Rough figures, taken from calculations and perturbed at random

## Hf0.5Zr0.5O2 in hafnia's polar orthorhombic form, with Hf and Zr in alternate (001) planes, V_O-H_i complex
approximate HSE06 results
remark: the atom fills the vacancy
E(+1/-1) − E_VBM: 4.61 eV

## bulk hexagonal BN, B monovacancy in the first coordination shell of one Be atom in place of a host B atom
approximate HSE06 results
remark: Be_B–v_B(-3) may not be converged; Be_B–v_B can rearrange into a lower defect
transition level for -2/-3 relative to the VBM: 4.77 eV

## bulk 2H-WS2, C_S-Mo_W complex
approximate HSE06 results
transition level above valence band (-1/-2): 1.45 eV

## silicon, B_Si-Se_Si pair
approximate HSE06 results
energy of the +1/0 transition above the valence band top: 0.72 eV

## monoclinic ZrO2 in P21/c, Ti replacing a Zr atom next to a missing Zr atom
approximate HSE06 results
remark: some electrons of Ti_Zr–v_Zr(-5) may be the host's own; Ti_Zr–v_Zr(-5) may not be converged; Ti_Zr–v_Zr can rearrange into a lower defect
transition level above valence band (-4/-5): 4.76 eV

## cubic GaP, vacant Ga site paired with Mg at a site normally held by Ga at nearest-neighbour distance
approximate HSE06 results
remark: Mg_Ga–v_Ga can rearrange into a lower defect
thermodynamic -2/-3 level above the valence band: 1.18 eV

## sapphire (Al2O3), Zn at a site normally held by Al paired with the Mg-on-Al substitution at nearest-neighbour distance
approximate HSE06 results
position of the +1/0 level above the VBM: 0.55 eV

## 2H-AlN, Be_Al-V_N pair
approximate HSE06 results
energy of the +2/+1 transition above the valence band top: 2.01 eV

## α-quartz SiO2, nearest-neighbor pair of Ge on the Si site and C substituting for Si
approximate HSE06 results
location of ε(+1/0) above the valence band edge: 0.87 eV

## CaF2 in Fm-3m, Y-on-Ca substitution with La at a site normally held by Ca as its nearest neighbour
approximate HSE06 results
remark: the host may rearrange around La_Ca–Y_Ca(0)
location of ε(+1/0) above the valence band edge: 7.66 eV

## sinoite (Si2N2O), vacancy on the N sublattice adjacent to the Si monovacancy
approximate HSE06 results
remark: v_N–v_Si(-1) can rearrange into a lower defect; v_N–v_Si(-2) can rearrange into a lower defect; v_N–v_Si can rearrange into a lower defect
-1/-2 level, VBM-referenced: 3.15 eV

## 4H-SiC, Si-site vanadium adjacent to C-site F
approximate HSE06 hybrid DFT results
transition level above valence band (+2/0): 1.46 eV

## zircon, ZrSiO4, substitutional P on the Si site with a vacancy on the Zr sublattice as its nearest neighbour
approximate HSE06 results
remark: the host may rearrange around P_Si–v_Zr(+2); a lower state of P_Si–v_Zr(+2) may be missing; the host may rearrange around P_Si–v_Zr(+1); P_Si–v_Zr can rearrange into a lower defect
+2/+1 level, VBM-referenced: 0.68 eV

## wurtzite ZnO, vacancy on the Zn sublattice with Li at a site normally held by Zn as its nearest neighbour
approximate HSE06 results
remark: Li_Zn–v_Zn(+1) can rearrange into a lower defect
location of ε(+1/0) above the valence band edge: -0.08 eV

## beta-Ga2O3 in C2/m, Zr at a Ga site beside S replacing an O atom
approximate HSE06 results
remark: S_O–Zr_Ga(+5) may not be converged; the host may rearrange around S_O–Zr_Ga(+5)
location of ε(+5/+3) above the valence band edge: 1.3 eV

## HfSiO4 in I41/amd, La_Hf-V_O pair
approximate HSE06 results
transition level for +2/+1 relative to the VBM: -0.24 eV

## monoclinic HfO2, substitutional fluorine on the oxygen sublattice paired with lutetium at a hafnium site
approximate HSE06 results
transition level for +1/0 relative to the VBM: 0.53 eV

## hexagonal La2O3, F_O-N_O pair
approximate HSE06 results
remark: F_O–N_O(+1) is lower with its parts further apart
+1/0 level relative to the VBM: 1.9 eV

## bixbyite Sc2O3, complex of Mg at a Sc site and N on the O site
approximate HSE06 results
transition level above valence band (+2/+1): 2.48 eV

## C in Fd-3m, 1NN complex of Be on the C sublattice with substitutional As on the C site
approximate HSE06 results
transition level above valence band (+1/0): 1.7 eV

## litharge-type SnO, Na on Sn's site next to a vacancy of O
approximate HSE06 results
remark: at or just beyond a band edge in HSE06
+1/-1 thermodynamic level (from VBM): 0.11 eV

## cubic Y2O3, one Al atom in place of a host Y atom paired with one Ge atom in place of a host Y atom at nearest-neighbour distance
approximate HSE06 results
ε(+1/-1) above the valence band maximum: 4.2 eV

## zinc-blende AlAs, Te at a site normally held by As immediately neighbouring Si substituting for Al
approximate HSE06 results
+2/0 level relative to the VBM: 0.99 eV

## α-quartz GeO2 in P3121, nearest-neighbor pair of a phosphorus atom occupying a germanium site and nitrogen at an oxygen site
approximate HSE06 results
transition level above valence band (+2/+1): -0.06 eV